Estimates for ideal, clean interfaces

formula  functional  remark  work of separation [J/m²]
film of P6₃/mmc MoTe₂(0001) on Immm LiC(101)  ML-predicted r2SCAN+rVV10  -  0.3
film of P6₃mc ZnO(112̄0) on Fd3̄m La₂Sn₂O₇(100)  ML-predicted r2SCAN+rVV10  -  1.4
F-43m TbNiSb(110) on Pa-3 MgSe2(110)  ML-predicted r2SCAN+rVV10  -  1.8
film of Pm3̄m NdCd(111) on P3̄m1 BaMg₂Bi₂(0001)  ML-predicted r2SCAN+rVV10  this method failed a lab check: work of separation  1.2
film of I4/mmm Sr₃Ti₂O₇(001) on P3̄m1 SrZn₂P₂(101̄1)  ML-predicted r2SCAN+rVV10  -  1
Cmcm Sr2Ta2O7(010) on R-3c GaF3(10-14)  ML-predicted r2SCAN+rVV10  -  0.8
film of Pnnm PtO₂(100) on Fm3̄m K₂PdCl₆(111)  ML-predicted r2SCAN+rVV10  -  0.6
film of Pm3̄m ZrRu(111) on Fm3̄m Co₂FeAl(111)  ML-predicted r2SCAN+rVV10  -  4.3
film of R3̄ BaSnF₆(011̄2) on I4̄2d SiO₂(100)  ML-predicted r2SCAN+rVV10  -  2.2
film of Cmcm Fe₃Al₂Si₄(010) on P6₃/mmc Ti(101̄0)  ML-predicted r2SCAN+rVV10  -  4.2
film of I4̄2d AgGaTe₂(110) on Pnma SnSe(100)  ML-predicted r2SCAN+rVV10  -  0.3
Pm-3m BaMoO3(111) on P-31c Ti6O(0001)  ML-predicted r2SCAN+rVV10  -  3
film of Fm3̄m Ir(100) on C2/m Ga₂O₃(100)  ML-predicted r2SCAN+rVV10  this method failed a lab check: work of separation  1
film of I4₁/amd Sn(101) on Pna2₁ ZnCl₂(010)  ML-predicted r2SCAN+rVV10  this method failed a lab check: work of separation  0.5
film of P3̄m1 Co₂AlSi₂(011̄1) on I4/mmm Pt₂Si(100)  ML-predicted r2SCAN+rVV10  -  3.1
I41/amd MoB(001) on P3121 Te(10-10)  ML-predicted r2SCAN+rVV10  this method failed a lab check: work of separation  1.6
Ti(0001)/TiAl-terminated Ti₃AlC(111) interface  ML-predicted r2SCAN+rVV10  this method has passed no lab check, and failed one on pairs that react  4.3
film of P6₃/mmc ZrNi₃(0001) on R3m ZrCl₂(0001)  ML-predicted r2SCAN+rVV10  this method failed a lab check: work of separation  0.4
film of Fm3̄m Ir(111) on Fm3̄m Rh₂P(110)  ML-predicted r2SCAN+rVV10  -  3.9
film of C2/m NbAs₂(201̄) on Im3̄m Fe(110)  ML-predicted r2SCAN+rVV10  -  3.4
film of Fm3̄m Ar(111) on Pnnm Bi₂O₂S(110)  ML-predicted r2SCAN+rVV10  -  0.2
film of I4₁/amd Sn(110) on Pm3̄m SrTl(110)  ML-predicted r2SCAN+rVV10  -  1.5
film of P4₂/mnm MoO₂(100) on Fm3̄m NaF(100)  ML-predicted r2SCAN+rVV10  this method failed a lab check: work of separation  0.3
film of P6/mmm LaGa₂(0001) on R3̄m Sb₂Te₃(0001)  ML-predicted r2SCAN+rVV10  this method failed a lab check: work of separation  2